All values below are estimates from a machine-learned model of what the named method would give, not calculations or measurements. Some random noise has been added.

We consider Pd(111) on SrSnO3(001) with a sheet density of 1.3e15 Cl atoms per cm² where the two meet (remark: not checked against measurements), for which the ML-predicted r2SCAN relaxed adhesion energy (work per area to split the interface, minimized over which surface keeps the impurity) is 0.7 J/m^2.
Entry for Ta(110) on YAlO3(100) with Cl impurities at 2.6e14 cm⁻² trapped beneath the film (remark: not checked against measurements): ML-predicted r2SCAN film-substrate work of separation (including relaxation, with the impurity remaining on the surface where it is more stable) = 0.6 J/m^2.
Within the ML-predicted r2SCAN+rVV10 approximation, the impurity-modified work of separation for an overlayer of V(110) on HfC(110) with F at 1/2 monolayer coverage at the buried interface (remark: this method has passed no lab check, and failed one on pairs that react) takes the value about 2.3 J/m^2.
Modelling Y-terminated YB2(0001) covered first with 12.8 atoms of S per square nanometre and then with NiAl(110) (remark: not checked against measurements) with ML-predicted r2SCAN, one finds that the interfacial work of separation (both surfaces relaxed, impurity retained by the one that binds it more strongly) is 0.9 J/m^2.
Method: ML-predicted r2SCAN; property: work of separation; structure: Ag(111) on Ta3N5(110) with Cr at a coverage of 0.44 ML where the two meet (remark: not checked against measurements); value: 1.4 J/m^2.
According to ML-predicted r2SCAN, the work of separation (relaxed separated slabs minus the joined interface, per unit area, with the impurity on its preferred side) for a film of Au(111) on WO3(001) with B at an areal density of 12.0 nm^-2 at the interface (remark: not checked against measurements) equals 0.55 J/m^2.
ML-predicted r2SCAN+rVV10 predicts the work of separation (relaxed separated slabs minus the joined interface, per unit area, with the impurity on its preferred side) for the Pt(111)/LiCl(110) interface with B at 1/3 monolayer coverage (remark: this method failed a lab check: a work of adhesion's change between two substrates) to be 0.81 J/m^2.
ML-predicted r2SCAN film-substrate work of separation (including relaxation, with the impurity remaining on the surface where it is more stable) for Ag(001) deposited over a sheet density of 4.6e14 Cl atoms per cm² on PdCoO2(01-12) (remark: not checked against measurements): about 0.2 J/m^2.
